Estimates from a network trained on simulations for known or invented materials.

[ML-r²SCAN with spin–orbit coupling] C11H10ClN3O (P-1): r2SCAN gap with the coupling = 3.25 eV
[ML-r²SCAN with spin–orbit coupling] BaSrCa2Sb2O (I4mm): r2SCAN gap with the coupling = 0.74 eV
[ML-r²SCAN with spin–orbit coupling] BaTiC2O7 (C2): r2SCAN gap with the coupling = 2.78 eV
[ML-r²SCAN with spin–orbit coupling] PbCd2TiO6 (R3): r2SCAN gap with the coupling = 1.57 eV
[ML-r²SCAN with spin–orbit coupling] KPaTe3As4 (P-1): r2SCAN gap with the coupling = 0.62 eV
[ML-r²SCAN with spin–orbit coupling] MnMo2PbO6 (R3): r2SCAN gap with the coupling = 1.27 eV
[ML-r²SCAN with spin–orbit coupling] SrTiGeO5 (C2/c): r2SCAN gap with the coupling = 3.23 eV
[ML-r²SCAN with spin–orbit coupling] RbNaCaF4 (P63): r2SCAN gap with the coupling = 6.98 eV
[ML-r²SCAN with spin–orbit coupling] Sn2Pb3Se10 (Fdd2): r2SCAN gap with the coupling = 0.80 eV
[ML-r²SCAN with spin–orbit coupling] Y6RuO12 (R3): r2SCAN gap with the coupling = 0.41 eV
[ML-r²SCAN with spin–orbit coupling] CsNa2Mg3H9 (R-3m): r2SCAN gap with the coupling = 3.40 eV
[ML-r²SCAN with spin–orbit coupling] NaScTaF9 (R-3): r2SCAN gap with the coupling = 6.86 eV
[ML-r²SCAN with spin–orbit coupling] RbCeScP7S5 (P63): r2SCAN gap with the coupling = 0.86 eV
[ML-r²SCAN with spin–orbit coupling] BaYCl5 (P21/m): r2SCAN gap with the coupling = 4.70 eV
[ML-r²SCAN with spin–orbit coupling] octalithium silicate (P63cm): r2SCAN gap with the coupling = 5.46 eV
[ML-r²SCAN with spin–orbit coupling] Ba8Sr3Te9Se6 (P21): r2SCAN gap with the coupling = 0.77 eV
[ML-r²SCAN with spin–orbit coupling] Cs2LiAlSb2 (Ibam): r2SCAN gap with the coupling = 1.19 eV
[ML-r²SCAN with spin–orbit coupling] CsKGa2H8 (R-3): r2SCAN gap with the coupling = 5.46 eV
[ML-r²SCAN with spin–orbit coupling] La2MgCdTe5 (Cmc21): r2SCAN gap with the coupling = 0.93 eV
[ML-r²SCAN with spin–orbit coupling] ZnInGa3As6 (P-1): r2SCAN gap with the coupling = 0.53 eV
[ML-r²SCAN with spin–orbit coupling] Y2(CO2)3 (P21): r2SCAN gap with the coupling = 3.58 eV
[ML-r²SCAN with spin–orbit coupling] Cs2SrPuO4 (P2/m): r2SCAN gap with the coupling = 1.14 eV
[ML-r²SCAN with spin–orbit coupling] Sr10Sc2Si2Pb3O20 (P1): r2SCAN gap with the coupling = 2.87 eV
[ML-r²SCAN with spin–orbit coupling] Cs3MnAl6O17 (P21212): r2SCAN gap with the coupling = 1.18 eV